# Neural-network predictions for real and hypothetical materials (not calculations)

ML-PBE0 predicts that a substitutional Ga impurity at the Ge site (Ga_Ge) in GeO2 (P3221, trigonal) (remark: further charges may be stable) has a transition level above valence band (0/-1) of 2.1 eV.
ML-DD-RSH-CAM predicts that a Zn antisite on the Se site (Zn_Se) in BeZnSe2 (I-42d, tetragonal) (remark: further charges may be stable) has a transition level above valence band (+1/0) of 2.3 eV.